Output of a DFT surrogate for real and hypothetical materials (not simulated directly).

Cu₅Sb₄Te₅ (space group Imm2) / ML-DFT (r2SCAN) / plasma frequency: 2.97 eV
FeAs on a GaAs(001) substrate / ML-r2SCAN with HSE06 band edges (remark: this method failed a lab check) / electron barrier: 0.77 eV
Ga (elemental gallium) (space group I4/mmm), dilute Mn dopant / ML-DFT (r2SCAN) / heat of solution from its element: -0.15 eV
a-HfO₂-TiO₂-Al₂O₃ (36 mol% TiO₂ and 12.4 mol% Al₂O₃, balance HfO₂) / ML-DFT (r2SCAN) (remark: a learned potential made the glass) / static dielectric constant: 19.2
(110)-oriented K₄CdP₂ surface (space group I4̄3m), from the bulk band edges / ML-hybrid DFT (HSE06) / ionization potential: 2.50 eV
MnWF₆ (space group R3̄) / ML-r2SCAN+U and HSE06 / electronic permittivity: 2.34
Fr₂AlGaI₂F₁₀ (space group Imma), point defect V_Al / ML-DD-RSH-CAM (remark: further charges may be stable) / transition level above valence band (0/-1): 2.30 eV
cubic CaS(100)/orthorhombic Au₂O₃(100) interface / ML-r2SCAN+rVV10 with HSE06 band edges / valence offset (film less substrate): 0.31 eV
Mg₂NdTaO₆ (space group P2₁/c) / ML-DFT (r2SCAN) / electronic permittivity: 4.09
KNbO₃/Y₀.₅Bi₀.₅Ga₀.₇₅Lu₀.₂₅O₃ heterojunction, pseudomorphic on BaTiO₃(001) / an ML model of a dielectric-dependent hybrid + spin-orbit coupling (remark: this method failed a lab check) / hole barrier from the first layer into the second: -0.83 eV
a-Ta₂O₅-In₂O₃-SrO (18.2 mol% SrO and 12.7 mol% In₂O₃, balance Ta₂O₅) / ML-DFT (r2SCAN) (remark: a learned potential made the glass) / static dielectric constant: 17.7
Nb(110)/TaSi₂(101̄1) / ML-r2SCAN+rVV10 (remark: this method failed a lab check) / work of separation: 4.13 J/m²